compound & space group & theory & C11 [GPa] \\
\hline
Y2ZnIn2 & Amm2 & ML-r²SCAN & 111 \\
La2In & P63/mmc & ML-r²SCAN & 68 \\
Cu3Co5 & Cmmm, no. 65 & ML-r²SCAN & 257 \\
Ba4Zr6ZnSi5 & Cc & ML-r²SCAN & 108 \\
V4TiMnO14 & C2/m, no. 12 & ML-r²SCAN & 113 \\
Bi3AgY5 & P63/mcm, no. 193 & ML-r²SCAN & 115 \\
SrAgBi & Pnma & ML-r2SCAN+rVV10 & 77 \\
AgCdHgPS4 & I-4 & ML-r²SCAN & 80 \\
Pr4Mn2Ti3 & C2/m, no. 12 & ML-r²SCAN & 79 \\
ScPdCuGa & F-43m & ML-r²SCAN & 153 \\
Y6Ge4SiTe & Imm2, no. 44 & ML-r²SCAN & 150 \\
Pd9NbY2 & P4/mmm, no. 123 & ML-r²SCAN & 243 \\